Ca3V2Se4O4 (space group Pc)
functional: ML-r²SCAN shifted to the HSE06 gap
onset of direct absorption at 10 per μm: 2.20 eV

NaYS2 (space group Pnnm), at 300 K
functional: ML-r2SCAN
lattice thermal conductivity in 100 nm grains: 2.85 W/(m K)